Estimated by a model fitted to DFT

ML-predicted HSE06 predicts that Cl in place of one C atom paired with N replacing a C atom in 4H-SiC (remark: shallow levels aren't counted) has a +3/+2 thermodynamic level below the CBM of 1.57 eV.

ML-estimated HSE06 gives interstitial F adjacent to Be substituting for Hf in polar orthorhombic HfO2 (remark: shallow levels aren't counted) a 0/-1 transition level relative to the CBM (downward) of 4.72 eV.

surrogate HSE06 gives Ga substituting for Al paired with an extra Cr atom between lattice sites at nearest-neighbour distance in sapphire (Al2O3) (remark: shallow levels aren't counted) a +2/+1 ionization level above the VBM of 3.46 eV.